Machine-learning estimates, not calculations

1. film of TaTe4(100) [P4/mcc] on ZrTe2(0001) [P-3m1]: ML-predicted r²SCAN+rVV10 separation work 0.26 J/m^2
2. film of Pt3Te4(0001) [R-3m] on Na2PtO2(011) [Immm]: ML-predicted r²SCAN+rVV10 (remark: this method failed a lab check: work of separation) separation work 0.52 J/m^2
3. film of Ti2AlN(0001) [P63/mmc] on RbTmO2(10-14) [R-3m]: ML-predicted r²SCAN+rVV10 (remark: this method failed a lab check: work of separation) separation work 1.82 J/m^2
4. film of Pd7Se2(10-1) [P21/c] on NaCl(100) [Fm-3m]: ML-predicted r²SCAN+rVV10 (remark: this method failed a lab check: work of separation) separation work 0.56 J/m^2
5. film of CuTe(001) [Pmmn] on AuZn(100) [Pm-3m]: ML-predicted r²SCAN+rVV10 separation work 1.02 J/m^2
6. film of Ac(111) [Fm-3m] on Sc2O2S(0001) [P63/mmc]: ML-predicted r²SCAN+rVV10 (remark: this method failed a lab check: work of separation) separation work 0.94 J/m^2
7. film of Ta3S2(010) [Aem2] on NbIr3(110) [Pm-3m]: ML-predicted r²SCAN+rVV10 separation work 2.16 J/m^2
8. film of Ti5Si4(001) [P41212] on ZrN(100) [Fm-3m]: ML-predicted r²SCAN+rVV10 separation work 2.76 J/m^2
9. film of GaAs(110) [F-43m] on CsPbF3(110) [Pm-3m]: ML-predicted r²SCAN+rVV10 separation work 0.51 J/m^2
10. P42/mnm Bi2MgO6(100) on I41/a SrZnF4(101): ML-predicted r²SCAN+rVV10 separation work 1.02 J/m^2
11. film of ZrTe2(0001) [P-3m1] on HfGeO4(001) [I41/a]: ML-predicted r²SCAN+rVV10 (remark: this method failed a lab check: work of separation) separation work 0.27 J/m^2
12. film of Ta3S2(010) [Aem2] on GeTe(111) [Fm-3m]: ML-predicted r²SCAN+rVV10 (remark: this method failed a lab check: work of separation) separation work 0.37 J/m^2
13. film of Yb(111) [Fm-3m] on Ti5Si3(0001) [P63/mcm]: ML-predicted r²SCAN+rVV10 separation work 2.2 J/m^2
14. film of Hf(10-10) [P63/mmc] on MgTiO3(01-12) [R-3]: ML-predicted r²SCAN+rVV10 (remark: this method failed a lab check: work of separation) separation work 2.59 J/m^2
15. film of YSi2(001) [I41/amd] on Pd3Te2(110) [Cmcm]: ML-predicted r²SCAN+rVV10 separation work 2.67 J/m^2
16. Na(110) on top of Si3N4(10−10) (α-silicon nitride type): ML-predicted r²SCAN+rVV10 (remark: this method failed its lab check) ideal work of separation (W_sep) 1.55 J/m^2
17. La(001) on ZrO2(210) (polar orthorhombic hafnia structure): ML-predicted r²SCAN+rVV10 (remark: this method failed a lab check: a work of adhesion's change between two substrates) ideal work of separation (W_sep) 1.66 J/m^2
18. film of DyH2(111) [Fm-3m] on Sr2NBr(10-14) [R-3m]: ML-predicted r²SCAN+rVV10 (remark: this method failed a lab check: work of separation) separation work 0.6 J/m^2
19. film of Ti(10-10) [P63/mmc] on LaZn5(10-10) [P6/mmm]: ML-predicted r²SCAN+rVV10 separation work 3.36 J/m^2
20. Rh(111) on top of ζ-Fe2N-type V2C(111): ML-predicted r²SCAN+rVV10 (remark: this method has passed no lab check, and failed one on pairs that react) ideal work of separation (W_sep) 4.67 J/m^2
21. film of LiGa(111) [Fd-3m] on ThN(111) [Fm-3m]: ML-predicted r²SCAN+rVV10 separation work 1.57 J/m^2
22. film of NdZn(111) [Pm-3m] on Nb2C(201) [Pnma]: ML-predicted r²SCAN+rVV10 separation work 3.24 J/m^2
23. film of ThRh3(110) [Pm-3m] on In(001) [I4/mmm]: ML-predicted r²SCAN+rVV10 separation work 3.5 J/m^2
24. film of FeNi3(110) [Pm-3m] on BaSnO3(100) [Pm-3m]: ML-predicted r²SCAN+rVV10 (remark: this method failed a lab check: work of separation) separation work 2.26 J/m^2
25. film of PtSn2(111) [Fm-3m] on YAg(111) [Pm-3m]: ML-predicted r²SCAN+rVV10 separation work 2.29 J/m^2
26. film of YNiSb(110) [F-43m] on KLaO2(0001) [R-3m]: ML-predicted r²SCAN+rVV10 separation work 0.5 J/m^2
27. film of YbIn(111) [Pm-3m] on Ru(0001) [P63/mmc]: ML-predicted r²SCAN+rVV10 separation work 3 J/m^2
28. film of YH2(111) [Fm-3m] on PtTe(0001) [R-3m]: ML-predicted r²SCAN+rVV10 separation work 1.12 J/m^2
29. film of Nb(100) [Im-3m] on RuB2(110) [Pmmn]: ML-predicted r²SCAN+rVV10 separation work 4.74 J/m^2
30. film of Ta5Si3(110) [I4/mcm] on CuAl2(211) [I4/mcm]: ML-predicted r²SCAN+rVV10 separation work 3.94 J/m^2
31. Sc(0001) on top of rhenium diboride-type ReB2(11−20): ML-predicted r²SCAN+rVV10 (remark: this method has passed no lab check, and failed one on pairs that react) ideal work of separation (W_sep) 4.7 J/m^2
32. P63/mmc Zn(0001) on Fm-3m Al(111): ML-predicted r²SCAN+rVV10 separation work 1.42 J/m^2